According to ML-r2SCAN, monoclinic ordered AgInSe1.5S0.5 (space group No. 5) has a static dielectric constant κ of 11.0.
At the ML-r2SCAN level, triclinic La3SiAgPb6O13 (space group No. 2) shows a static dielectric constant κ of 19.4.
At the ML-r²SCAN+U and HSE06 level, Ca3NiMnO6 (space group R-3c) shows a static dielectric constant κ of 14.1.
At the ML-HSE06 level, monoclinic Lu3In3MoO12 (space group No. 5) shows a static dielectric constant κ of 26.6.